Machine-learning estimates for real and hypothetical materials

Crystal  Symmetry  Method  Result
Hf3MoO6  C2  ML-hybrid DFT (HSE06)  predicted Eg^dir 1.38 eV
Pd-Au-Pb compound Pd4Au3Pb  I4/mmm  ML-DFT (r2SCAN)  vF,rms 7.11 ×10⁵ m/s